These calculated values have been blurred a little, so none is exact

Calculations on vacancy-assisted diffusion of substitutional F on O sites in HfO$_{2}$ (hafnia) (#14) (monoclinic, charge state +3) with approximate HSE06 hybrid DFT (remark: The guest and the vacancy have formal charges of one sign, so they may repel, and be kept together only by the definition) yield a migration barrier (within the (1 0 0) plane) of 1.83 eV.

With approximate HSE06 hybrid DFT, we obtain for a pair made of Ge substituting for Al and Si substituting for Al in 2H-aluminum nitride a binding energy (positive if they attract) (Ge_Al(-1) + Si_Al(+1) → Ge_Al–Si_Al(0)) of 0.89 eV.

With approximate HSE06 hybrid DFT, we obtain for Al on Si's site next to Sc on Si's site in 4H-SiC (P63mc) a binding energy (positive if they attract) (Al_Si(-1) + Sc_Si(0) → Al_Si–Sc_Si(-1)) of 0.11 eV.

Calculations on a pair made of Al substituting for Zr and Ta substituting for Zr in monoclinic zirconium dioxide with approximate HSE06 hybrid DFT (remark: at or just beyond a band edge in HSE06) yield a transition level below conduction band (-1/-2) of 0.49 eV.

Calculations on La on Al's site next to La on Al's site in α-Al2O3 (R-3c) with approximate HSE06 hybrid DFT yield a binding energy (positive if they attract) (La_Al(+1) + La_Al(+1) → La_Al–La_Al(+2)) of -0.14 eV.

With approximate HSE06 hybrid DFT, we obtain for a pair made of C substituting for N and Zn substituting for Ga in wurtzite gallium(III) nitride a binding energy (positive if they attract) (between neutral defects) of 0.63 eV.

Calculations on a pair made of S substituting for O and Sn substituting for Ga in β-gallium(III) oxide with approximate HSE06 hybrid DFT yield a binding energy (positive if they attract) (between neutral defects) of -0.28 eV.